Estimated by a model fitted to DFT

ML-predicted HSE06 hybrid DFT run on tetragonal SrTiO3 (I4/mcm, No. 140), Ti vacancy neighboring Sb substituting for Ti (VTi–SbTi) finished: E_bind (positive means attraction) for (Sb(Ti)-V(Ti))^{3-} formed from Sb(Ti)^{+} + V(Ti)^{4-} = 0.13 eV
estimated HSE06 hybrid DFT run on Si-I, Be interstitial neighboring Au at a substitutional site (Be(i)–Au(Si)) finished: E_bind (positive means attraction) for (Au(Si)-Be(i))^{+} formed from Au(Si)^{0} + Be(i)^{+} = 1.35 eV
estimated HSE06 hybrid DFT run on monoclinic HfO2 (P21/c, No. 14), N interstitial neighboring Sn substituting for Hf (N(i)–Sn(Hf)) finished: E_bind (positive means attraction) for (Sn(Hf)-N(i))^{3+} formed from Sn(Hf)^{0} + N(i)^{3+} = 0.56 eV
ML-HSE06 hybrid DFT run on hexagonal GaN, Te substituting for N neighboring C substituting for Ga (TeN–CGa) finished: E_bind (positive means attraction) for neutral defects = 1.69 eV
surrogate HSE06 hybrid DFT run on h-BN (P63/mmc, No. 194), Ni interstitial neighboring P substituting for B (Ni(i)–P(B)) finished: E_bind (positive means attraction) for neutral defects = 1.91 eV
estimated HSE06 hybrid DFT run on ZB GaAs, F interstitial neighboring the As vacancy (F(i)–V(As)) finished: E_bind (positive means attraction) for EF at the CBM = 0.83 eV
surrogate HSE06 hybrid DFT run on molybdenite (MoS2) (P63/mmc, No. 194), Mo self-interstitial neighboring Y substituting for Mo (Mo(i)–Y(Mo)) finished: E_bind (positive means attraction) for neutral defects = 3.54 eV
ML-HSE06 hybrid DFT run on ZrSiO4 (I41/amd), C on Si's site next to interstitial C finished: E_bind (positive means attraction) for neutral defects = 2.32 eV